Formula	Method	Remark	Hole barrier from the first layer into the second [eV]
β-Al0.25In0.5Ga1.25O3/β-(Al0.125Ga0.875)2O3 heterostructure, pseudomorphic on β-Al1.25In0.5Ga0.25O3(−201)	an ML model of a dielectric-dependent hybrid+SOC	this method failed a lab check	0.3
Sr0.5Pb0.5TiO3/YGa0.75Lu0.25O3 heterostructure, pseudomorphic on SrTiO3(001)	an ML model of a dielectric-dependent hybrid+SOC	this method failed a lab check	1.1
AgSbO3/Sr0.5Pb0.5HfO3 heterostructure, pseudomorphic on Ba0.5Pb0.5Hf0.75Ge0.25O3(001)	an ML model of a dielectric-dependent hybrid+SOC	this method failed a lab check	-0.2
β-Al1.5In0.5O3/β-AlGaO3 on β-Al0.5Ga1.5O3(010)	an ML model of a dielectric-dependent hybrid+SOC	this method failed a lab check	-0.2